# Properties predicted by machine learning for known or invented materials

We ran ML-r2SCAN+rVV10 with HSE06 band edges on Zn₃P₂ (001) on AgInSe₂ (110) and found that its valence-band edge of Zn₃P₂ above that of AgInSe₂ is 0.70 eV.

We ran ML-r2SCAN+rVV10 with HSE06 band edges on TiO₂ (112) [I4₁/amd] on SrS (100), lattice match 2 and found that its valence-band edge of TiO₂ above that of SrS is -2.67 eV.

When MgCl₂ (0001) on Cu₂ZnSiS₄ (010) is calculated with ML-r2SCAN+rVV10 with HSE06 band edges, the valence-band edge of MgCl₂ above that of Cu₂ZnSiS₄ is -3.15 eV.

We ran ML-r2SCAN+rVV10 with HSE06 band edges on P42/mnm MgF2(110) on P63/mmc WSe2(0001) and found that its valence-band edge of MgF₂ above that of WSe₂ is -6.28 eV.